Machine-learning estimates for real and hypothetical materials (not simulated directly):

## La<sub>2</sub>Ti<sub>3</sub>O<sub>9</sub> (#2)
ML-HSE06 results
estimated band gap E<sub>g</sub>: 4.32 eV

## Sc<sub>2</sub>In(AsO<sub>4</sub>)<sub>3</sub> (#74)
ML-HSE06 results
estimated band gap E<sub>g</sub>: 4.69 eV

## In<sub>4</sub>Si<sub>2</sub>O<sub>8</sub>(OH)F<sub>3</sub> (#7)
ML-G0W0 with spin-orbit coupling results
estimated band gap E<sub>g</sub>: 5.06 eV

## Rb<sub>2</sub>BeH<sub>4</sub> (#62)
ML-HSE06 results
estimated band gap E<sub>g</sub>: 5.81 eV

## Ca<sub>2</sub>HfSn<sub>10</sub>O<sub>24</sub> (#1)
ML-HSE06 results
estimated band gap E<sub>g</sub>: 3.45 eV

## Y4Zr12Ni2SnBi3 (C2/m)
ML-HSE06 results
estimated band gap E<sub>g</sub>: 0.00 eV

## Zn<sub>2</sub>P<sub>2</sub>S<sub>6</sub> (#12)
ML-HSE06 results
estimated band gap E<sub>g</sub>: 3.23 eV

## Na<sub>2</sub>ThCl<sub>6</sub> (#189)
ML-HSE06 results
estimated band gap E<sub>g</sub>: 5.46 eV

## ZrNb<sub>3</sub>(PO<sub>4</sub>)<sub>6</sub> (#146)
ML-HSE06 results
estimated band gap E<sub>g</sub>: 0.75 eV

## UO<sub>2</sub>I<sub>2</sub>·3H<sub>2</sub>O (#14)
ML-HSE06 results
estimated band gap E<sub>g</sub>: 2.78 eV

## C14H23NO2 (P-1)
ML-HSE06 results
estimated band gap E<sub>g</sub>: 5.02 eV

## NdSb<sub>3</sub>Te<sub>6</sub> (#160)
ML-HSE06+D3 results
remark: 4f levels left out
estimated band gap E<sub>g</sub>: 0.65 eV

## La<sub>5</sub>NbMoN<sub>8</sub> (#3)
ML-HSE06 results
estimated band gap E<sub>g</sub>: 0.32 eV

## Ag<sub>2</sub>CdGeTe<sub>4</sub> (#121)
ML-DD-r2SCANH with spin-orbit coupling results
estimated band gap E<sub>g</sub>: 0.51 eV

## Nd3PbCrS7 (P63)
ML-HSE06 results
remark: 4f levels left out
estimated band gap E<sub>g</sub>: 1.76 eV

## Sm<sub>3</sub>ScO<sub>6</sub> (#148)
ML-HSE06 results
remark: 4f levels left out
estimated band gap E<sub>g</sub>: 5.87 eV

## BaSrAuS (R3m)
ML-HSE06 results
estimated band gap E<sub>g</sub>: 0.00 eV

## KMg<sub>4</sub>Te<sub>4</sub>I (#198)
ML-HSE06 results
estimated band gap E<sub>g</sub>: 3.35 eV

## CaIn<sub>2</sub>Si<sub>3</sub>Ag<sub>4</sub>S<sub>12</sub> (#7)
ML-HSE06 results
estimated band gap E<sub>g</sub>: 2.86 eV

## Na<sub>3</sub>Nd<sub>2</sub>(BO<sub>3</sub>)<sub>3</sub> (#38)
ML-HSE06 results
remark: 4f levels left out
estimated band gap E<sub>g</sub>: 5.57 eV

## In<sub>2</sub>FeNi<sub>2</sub>Pb<sub>2</sub>S<sub>5</sub>O<sub>6</sub> (#63)
ML-HSE06 results
estimated band gap E<sub>g</sub>: 0.70 eV

## PbZn15Ta8N24 (P4212)
ML-HSE06 results
estimated band gap E<sub>g</sub>: 1.82 eV

## Zn(OH)Cl (#186)
ML-HSE06 results
estimated band gap E<sub>g</sub>: 4.89 eV

## Li2CaC4S4 (P-3m1)
ML-HSE06 results
estimated band gap E<sub>g</sub>: 1.43 eV

## Mg<sub>3</sub>Ni<sub>3</sub>MnO<sub>8</sub> (#173)
ML-HSE06 results
estimated band gap E<sub>g</sub>: 3.50 eV

## ordered CaAs<sub>1.75</sub>P<sub>0.25</sub> (#36)
ML-HSE06 results
estimated band gap E<sub>g</sub>: 0.75 eV

## RbY<sub>3</sub>F<sub>10</sub> (#225)
ML-evGW0 results
estimated band gap E<sub>g</sub>: 11.26 eV

## P<sub>4</sub>Se<sub>4</sub> (#14)
ML-HSE06+D3 results
estimated band gap E<sub>g</sub>: 2.70 eV

## Mn<sub>5</sub>Ni<sub>3</sub>O<sub>12</sub> (#146)
ML-HSE06 results
estimated band gap E<sub>g</sub>: 1.68 eV

## BaGdO<sub>2</sub>F (#74)
ML-HSE06 results
estimated band gap E<sub>g</sub>: 4.89 eV

## K<sub>3</sub>U<sub>3</sub>Tl<sub>2</sub>Cl<sub>14</sub> (#7)
ML-HSE06 results
estimated band gap E<sub>g</sub>: 2.46 eV

## Li<sub>3</sub>HfV<sub>2</sub>TcO<sub>11</sub> (#26)
ML-HSE06 results
estimated band gap E<sub>g</sub>: 1.79 eV